Estimated by a model fitted to DFT

4H-SiC, S-on-C substitution and the F-on-C substitution side by side
functional: estimated HSE06
remark: shallow levels aren't counted
transition level above valence band (0/-1): 3.08 eV

rutile GeO2, single Se atom replacing O as a nearest neighbour of the Cl_i defect
functional: surrogate HSE06
remark: shallow levels aren't counted
position of the +1/-1 level above the VBM: 3.04 eV

B1 MgO, K-on-Mg substitution directly beside In substituting for Mg
functional: ML-predicted HSE06
remark: shallow levels aren't counted
transition level above valence band (+1/0): 0.43 eV

cubic InP (F-43m), complex of an extra K atom between lattice sites and As occupying one In site at nearest-neighbour separation
functional: ML-estimated HSE06
remark: shallow levels aren't counted
location of ε(+3/+2) above the valence band edge: 0.22 eV

β-Ga2O3, Mo_Ga-Sc_Ga complex
functional: ML-estimated HSE06
remark: shallow levels aren't counted
thermodynamic +2/+1 level above the valence band: 2.04 eV

bixbyite In2O3, single Ca atom replacing In and the Sc_In substitutional defect on neighbouring sites
functional: ML-predicted HSE06
remark: shallow levels aren't counted
ε(0/-1) referenced to the valence band edge: 0.89 eV

HfO2 (Pca21), substitutional P on the O site immediately neighbouring the H interstitial
functional: ML-estimated HSE06
remark: shallow levels aren't counted
(+8/+6) level measured from the valence band maximum: 1.01 eV

wurtzite AlN, nearest-neighbor pair of substitutional O on the N sublattice and a Ga atom occupying a N site
functional: ML-predicted HSE06
remark: shallow levels aren't counted
ε(+1/0) referenced to the valence band edge: 3.08 eV

wurtzite BeO (P63mc), interstitial Na beside Nb replacing a Be atom
functional: surrogate HSE06
remark: shallow levels aren't counted
transition level for -1/-2 relative to the VBM: 8.02 eV

hexagonal La2O3, nearest-neighbour pair of Se substituting for O and substitutional Sr on the La site
functional: ML-predicted HSE06
remark: shallow levels aren't counted
position of the +3/+1 level above the VBM: 1.16 eV

tetragonal SrTiO3, complex of boron substituting for titanium and niobium replacing a strontium atom
functional: ML-estimated HSE06
remark: shallow levels aren't counted
+4/+2 thermodynamic level (from VBM): 0.45 eV

Si, complex of a substitutional Pd atom and interstitial vanadium
functional: surrogate HSE06 hybrid DFT
remark: shallow levels aren't counted
trap level E_t − E_v (+/0): 0.64 eV